# Approximate values from a learned model for known or invented materials (not simulated directly)

U3TaSb5 (space group #193); ML-r2SCAN+rVV10; formation energy -0.54 eV/atom
SrxPb1−xTiO3 (x = 0.5)/LaScO3 heterostructure on a (001) LaAlO3 substrate; an ML model of a dielectric-dependent hybrid with spin–orbit coupling (remark: this method failed a lab check); band offset VBM(Sr0.5Pb0.5TiO3) − VBM(LaScO3) 1.09 eV
C18H16CdN14O2 (space group P-1); ML-r2SCAN+rVV10; effective mass of a hole (m*_h) 11.5 mₑ
glassy La0.47B0.3Hf0.16Si0.07O1.615; ML-r2SCAN+rVV10 (remark: a learned potential made the glass); mass density 5.72 g/cc
GeSiS3 (space group #62), (102) face, from the bulk band edges; ML-r2SCAN+rVV10; IP 5.67 eV
SmYbO3 (space group Pnma); ML-hybrid DFT (HSE06) (remark: 4f levels left out); estimated band gap 4.83 eV
La2Hf4CSN4 (space group #227); ML-DFT (r2SCAN); formation energy -1.66 eV/atom
Na8Li4Sn3S12 (space group #13); ML-hybrid DFT (HSE06); estimated band gap 3.28 eV
YNiF5 (space group #15); ML-hybrid DFT (HSE06); ion-clamped dielectric constant 2.17
PtSi on AlGaAs2(110); ML-DFT (r2SCAN); interfacial energy σ 0.71 J/m^2
HfPtBi (space group #63), (041) face; ML-DFT (r2SCAN); surface energy γ 0.68 J/m^2
SrCd2Cl6 (space group #60); ML-r2SCAN+rVV10; bulk modulus B 40.3 GPa
Ta6C3N (space group #146), neutral Ta-site vacancy, Ta-rich growth conditions; ML-DFT (r2SCAN); energy of formation 3.25 eV
glassy Al0.64B0.21Li0.08Ti0.07O1.455; ML-r2SCAN+rVV10 (remark: a learned potential made the glass); elastic modulus (E) 122 GPa
SrCu2(SeO3)2Cl2 (space group #4); ML-hybrid DFT (HSE06); ion-clamped dielectric constant 3.44
Bi3V2Br4 (space group P-1); ML-hybrid DFT (HSE06); estimated band gap 0.97 eV